Estimates, from a fitted model

Columns: ML-estimated band gap energy [eV]; ML-estimated volume per atom [Å^3]; ML-estimated bulk modulus K [GPa]; ML-estimated formation energy [eV/atom]
MgHgGeTe$_{4}$: 1.0 31.5 29.1 -0.38
Tl$_{2}$Si$_{0.95}$Ge$_{0.05}$Te$_{3}$: 0.80 32.6 19.1 -0.27
Er3Ti3O10F [P21/c]: 3.5 11.51 192 -3.68
Cu$_{2}$Tl$_{2}$Ge$_{0.1}$Sn$_{0.9}$S$_{4}$: 1.5 22.7 37.3 -0.39
Ba1.2Eu2.8Fe2S4I5: 1.7 30.3 29.2 -1.64
titanium palladium oxide Ti$_{0.8}$Pd$_{0.2}$O$_{2}$: 2.2 10.90 190 -2.77
mercury cadmium sulfide Hg$_{0.5}$Cd$_{0.5}$S: 1.6 25.0 56 -0.48
CuBBiO$_{4}$: 2.2 12.09 71 -1.69